In3Ca2Fe2Mo (P4/mnc, #128) | ML-r²SCAN | K0: 64 GPa
AlGaNa2O4(110) slab (I-4, #82) | ML-r²SCAN | surface energy per unit area: 1.33 J m⁻²
ZnCdS (56.25% Zn)/AlGaP (50% Al) (substrate: GaAs(001)) | ML-HSE06 + SOC (remark: this method failed a lab check) | valence-band edge of Zn0.5625Cd0.4375S above that of Al0.5Ga0.5P: -0.91 eV
WBiGaZn3O9 (P2_12_12, #18) | ML-r²SCAN | low-frequency dielectric constant: 26.5
AlAs0.5625P0.4375/GaSb on In0.125Ga0.875As(001) | ML-HSE06 + SOC (remark: this method failed a lab check) | conduction-band edge of GaSb above that of AlAs0.5625P0.4375: 0.37 eV
NaSr2Cs3S6 (C2/m, #12) | ML-r²SCAN+rVV10 | CBM effective mass: 0.63 m_0
monoclinic Al2Y4O9, zirconium at the yttrium position | ML-DD-RSH-CAM (remark: further charges may be stable) | charge-state transition level (−/0) referenced to the VBM: 6.90 eV
Fd-3m LiZn(100) on Cmcm Sr2Ta2O7(010) | ML-r²SCAN+rVV10 with HSE06 band edges (remark: this method failed a lab check) | n-type SBH: -0.03 eV
Ti5HfSr3O15 (I-4, #82) | ML-r²SCAN | shear modulus G: 60 GPa
AlGdO3(012) slab (Pcca, #54) | ML-r²SCAN+U | E_vac − E_VBM: 6.58 eV
Fe2HfP2 (I4/mmm, #139) | ML-r²SCAN, quasi-harmonic to first order | average linear CTE at 300 K (r2SCAN): 8.6 ×10⁻⁶ K⁻¹
BTeBr(010) slab (Pca2_1, #29) | ML-r²SCAN+rVV10 | E_vac − E_VBM: 5.98 eV
Fm-3m LiH (100)/Cmcm InI (111) heterojunction | ML-r²SCAN+rVV10 with HSE06 band edges | valence-band edge of LiH above that of InI: -0.82 eV
HgMnGe2As2O12(12-1) slab (P-1, #2), from the bulk band edges | ML-r²SCAN | E_vac − E_VBM: 7.39 eV
Fm-3m ZrO2(110) on I-42d CaGeN2(101) | ML-r²SCAN+rVV10 (remark: this method failed a lab check) | ideal work of separation: 2.06 J m⁻²
NbBa6Sb4As6 (I4/mmm, #139) | ML-GGA-PBEsol | estimated bandgap: 0.00 eV
AgMg (110) on MoSi-terminated Mo5Si3 (110) | ML-r²SCAN+rVV10 (remark: this method failed a lab check) | ideal work of separation: 2.59 J m⁻²
Pb solute in Ru at 500 K | ML-r²SCAN | free energy of grain boundary segregation: -1.02 eV
Zr2ThN4(111) slab (Pnma, #62) | ML-r²SCAN | E_vac − E_VBM: 4.16 eV
BaMg6Zn2 (P4/mmm) | ML-r²SCAN+rVV10 | shear modulus G: 18.9 GPa
SnHfNiBa2O3(001) slab (P4/nmm, #129) | ML-r²SCAN | workfunction: 1.34 eV
CuLa3SiS7 (P6_3, #173), magnesium at the lanthanum position | ML-r²SCAN with HSE06 band edges (remark: further charges may be stable) | charge-state transition level (−/0) referenced to the VBM: 0.63 eV
InGaAs2 with an a-B0.7La0.3O1.5 overlayer | ML-r²SCAN with hybrid band edges (remark: a learned potential made the glass; this method failed a lab check) | conduction-band edge of B0.7La0.3O1.5 above that of InGaAs2: 4.00 eV
InNb4Sc3 (P-42m, #111) | ML-r²SCAN+rVV10 | ΔEf: -0.05 eV atom⁻¹